# Output of a DFT surrogate for possibly hypothetical materials

BaCu₂Ge [Pmmm] by ML-DFT (r2SCAN) => elastic anisotropy (universal index) 2.0
Al₃Pt₄Sn [P6̄2m] by ML-DFT (r2SCAN) => imaginary part of the interband dielectric function at 0.5 eV 31
SeSr [Fm3̄m] by ML-r2SCAN+rVV10 and r2SCAN => effective longitudinal optical phonon frequency 25 meV
HfPd9Te2 [P4/mmm] by ML-DFT (r2SCAN) => resistivity scaling figure of merit ρλ for the best axis 14 ×10⁻¹⁶ Ω m²
P21/m PbTi3O7(001) on Pa-3 SrN2O6(111) by ML-r2SCAN+rVV10 => interface dipole -0.3 eV
Fm-3m Pt(100) on R3m GeTe(11-20) by ML-r2SCAN+rVV10 => closest atomic contact across the interface 2.4 Å
Cl₆Na₂PbSn [R3] by ML-r2SCAN shifted to the HSE06 gap+SOC => Abbe number (νd) 15
P-3m1 Hf2N2S(01-11) on Fd-3m La2Hf2O7(110) by ML-r2SCAN+rVV10 => interface dipole 1.4 eV